Estimates, from a fitted model

For each compound: ML-estimated bulk modulus [gigapascals]; ML-estimated volume per atom [Å³]; ML-estimated Debye temperature Θ_D [K]
Ti3Si0.2Ge0.8C2 is 182, 12.21, 730
barium hexachloroplatinate is 23.3, 26.1, 170
Mn3H6PtO10 is 79, 8.80, 430
Fe3W3N is 307, 12.07, 390
Fe4Ir is 173, 12.67, 360
Zr0.81Ce0.19O2 is 162, 12.01, 510
Ba7Ru4Cl0.04Br1.96O15 is 70, 18.37, 270
monoclinic KYO2 (P2_1/c) is 85, 16.00, 460
BaEuS2 is 50, 29.3, 240
Al0.93Ga0.07Sb0.44As0.56 is 66, 25.3, 340
cubic OsN3 (Pm-3m) is 178, 10.46, 410
Li1.9Mn2Co0.1O7 is 43.3, 11.73, 390
CoCuLi2 is 55, 13.12, 330
Mn6MgO8 is 156, 10.91, 520
Lu2Ti2S7 is 66, 20.3, 290
Hg(SbSe2)2 is 29.9, 27.2, 140